Task: estimate the ML-HSE06 + spin-orbit coupling result for the MgZnO (Mg content 12.5%)/CdZnO (Cd content 25%) heterojunction (substrate: ZnO(10−10)) (remark: this method failed a lab check).
Answer: VBO (first layer relative to the second layer) -0.18 eV

Q: What does ML-r2SCAN with HSE06 band edges give for a H_i center in spinel MgSc2S4 (optimal growth conditions for forming the defect) (remark: further charges may be stable)?
A: The E_form (E_F at midgap) is 1.33 eV.

Q: What does ML-r2SCAN+rVV10 give for 1L PtSe2 contacted by Cu3Au (111)?
A: The unrelaxed work of separation W_sep is 1.06 J/m².

Task: estimate the ML-DFT (r2SCAN) result for Sb12CoO20 (I23).
Answer: heat of formation -1.33 eV atom⁻¹

Q: What does an ML model of a dielectric-dependent hybrid + spin-orbit coupling give for the β-Al1.25In0.25Ga0.5O3/β-Al0.75In0.25GaO3 heterojunction (substrate: β-Sc2Te3(001)) (remark: this method failed a lab check)?
A: The VBO (first layer relative to the second layer) is -0.18 eV.

Task: estimate the ML-r2SCAN+rVV10 result for Ag4As43Se53 glass (remark: a learned potential made the glass).
Answer: mass per unit volume 4.69 g/cm^3

Task: estimate the ML-DFT (r2SCAN) result for MnAg3Au4 (I4/mmm).
Answer: estimated energy band gap 0.00 eV

Q: What does ML-hybrid DFT (HSE06) give for Na2LaSb4O12Br (R-3)?
A: The heat of formation is -1.75 eV atom⁻¹.

Q: What does ML-RPBE give for the (130) facet of TbFeAl2 (Cmcm)?
A: The S adsorption energy (RPBE) is -2.56 eV.

Task: estimate the ML-DFT (r2SCAN) result for a neutral V_N center in C16H13N3 (P-1) (N-rich).
Answer: defect formation energy 1.29 eV

Task: estimate the ML-DD-RSH-CAM result for Si on Al's site in Sr3Al2P4 (C2/c) (remark: further charges may be stable).
Answer: trap level E_t − E_v (0/1+) 1.96 eV

Task: estimate the ML-r2SCAN+rVV10 result for Ag(001) on Nb2C(01−11) (anti-CdI2 structure) (remark: this method failed a lab check).
Answer: W_sep 2.45 J/m²

Q: What does ML-DFT (r2SCAN) give for Rb3Ba10Cu2P15O50 (Pm)?
A: The bulk elastic modulus is 43.0 GPa.

Task: estimate the ML-DFT (r2SCAN) result for the interface between ErS and β-Ga2O3 (100).
Answer: interface energy -3.24 J/m²

Q: What does ML-r2SCAN+rVV10 with HSE06 band edges give for Ir (111) on top of LiYF4 (101)?
A: The Schottky barrier to the conduction band is 5.00 eV.

Task: estimate the ML-r2SCAN+rVV10 result for amorphous Si79B21 oxynitride with 50% N (remark: a learned potential made the glass).
Answer: ΔE_form -1.85 eV atom⁻¹

Task: estimate the ML-DFT (r2SCAN) result for AgGaCr4S8 (F-43m) (at 300 K).
Answer: κ_L (isotopically pure) 8.9 W m⁻¹ K⁻¹

Q: What does ML-DFT (r2SCAN) give for BaLaSn2AsO7 (P-1)?
A: The isotopically pure average lattice thermal conductivity at 300 K (r2SCAN, BTE) is 1.38 W m⁻¹ K⁻¹.

Q: What does ML-DFT (r2SCAN) give for DyLu3Hf2C5 (P-421m) (remark: without LO-TO splitting)?
A: The top zone-centre optical mode is 699 1/cm.

Q: What does ML-hybrid DFT (HSE06) give for Sr2PtGeO6 (P4/m)?
A: The estimated energy band gap is 1.68 eV.

Q: What does ML-r2SCAN+rVV10 give for Mn(SO3)2 (Cccm)?
A: The bulk elastic modulus is 41.8 GPa.

Q: What does ML-r2SCAN with HSE06 band edges give for interstitial Pb in PbTi3O7 (C2) (in the growth that favours it most) (remark: further charges may be stable)?
A: The E_form (E_F at midgap) is 2.11 eV.

Task: estimate the ML-r2SCAN with HSE06 band edges result for an Al_Si center in Al2SiO4F2 (Pnma) (optimal growth conditions for forming the defect) (remark: further charges may be stable).
Answer: E_form (E_F at midgap) -0.30 eV

Task: estimate the ML-r2SCAN+rVV10 result for CsBi3S5 (C2/c) (remark: without LO-TO splitting).
Answer: top zone-centre optical mode 300 1/cm

Task: estimate the ML-DFT (r2SCAN) result for CaS2O7 (P1).
Answer: rigidity modulus 10.1 GPa

Task: estimate the ML-r2SCAN+rVV10 result for Tl (0001) on top of TaB (111) (remark: this method failed a lab check).
Answer: W_sep 1.68 J/m²

Q: What does ML-r2SCAN+rVV10 give for the (100) facet of CuInGeTe4 (I-4)?
A: The ionization potential (IP) is 4.99 eV.

Q: What does ML-r2SCAN+rVV10 give for Fm-3m VN(100) on F-43m ScZrSb(110), fit 2 (remark: this method failed a lab check)?
A: The W_sep is 2.21 J/m².

Q: What does ML-r2SCAN+rVV10 with HSE06 band edges give for monolayer WSSe (Se side down) on AuAl2(111) (remark: this method failed a lab check)?
A: The Schottky barrier to the conduction band is 0.86 eV.

Task: estimate the ML model of the study of adsorption in HSE06+D4 (starting from r2SCAN's structures) result for the (110) facet of Y3Fe2Al3O12 garnet.
Answer: E_ads of OH (HSE06+D4) -0.18 eV

Q: What does ML-DFT (r2SCAN) give for the (21-31) facet of BaRu3O12 (R3c)?
A: The electron work function is 5.83 eV.

Q: What does ML-r2SCAN+rVV10 give for Cr(110) on B-ended VB2(0001) (aluminium diboride structure) (remark: this method failed a lab check)?
A: The W_sep is 5.18 J/m².